These calculated values have been blurred a little, so none is exact.

In approximate hybrid DFT (HSE06), the double donor level (2+/+) below E_c associated with an interstitial F atom next to substitutional C on the Ga site in gallium mononitride (remark: C_Ga–F_i(+2) can rearrange into a lower defect; C_Ga–F_i can rearrange into a lower defect) is 3.1 eV.
Estimated valence band offset ΔE_v (positive if lower in Si0.75Ge0.25) for the interface of Si on Si0.75Ge0.25(001) (remark: the alloy is an ordered stand-in) (approximate DFT (r2SCAN)): about 0.0 eV.
Modelling a Σ13(320) GB in Mo containing an interstitial B impurity in cavity 1 with approximate r²SCAN (VASP, on a learned potential's structure, coarse mesh), one finds that the average segregation energy per defect is -3.1 eV.
Approximate DFT (r2SCAN) predicts the ΔG_seg at grain boundaries for the Mo impurity in HCP Co at T = 450 K to be about -0.20 eV.
Going by approximate r²SCAN+rVV10, the energy per unit area to separate the interface into unrelaxed slabs for the ruthenium(10-10)/1L platinum diselenide junction (remark: the sheet didn't stay whole) should be about 2.15 J m⁻².
[approximate hybrid DFT (HSE06)] The binding energy of the complex (positive means attraction) for neutral defects for an interstitial H atom next to substitutional Zr on the Sc site in C-type scandium sesquioxide is about 3.55 eV.
According to approximate HSE06 + SOC, the change in n-type Schottky barrier height for the Si0.5Ge0.5/amorphous Ni0.50(Si,Ge)0.50 interface (sample 1) with Ga in place of Si at site 1 of layer 3 (neighboring atoms: 2 Ge and 2 Si) equals about 0.54 eV.
The metastable transition level (3−/4−) below E_c that approximate hybrid DFT (HSE06) assigns to substitutional Sn on the Hf site next to substitutional C on the O site in monoclinic hafnium(IV) oxide (P21/c, no. 14) (remark: some electrons of C_O–Sn_Hf(-4) may be the host's own) is 0.51 eV.
For N on O's site next to a vacancy of La in hexagonal La2O3 (P-3m1), approximate DFT (r2SCAN) gives the metastable double acceptor level (−/2−) above E_v as 2.75 eV.
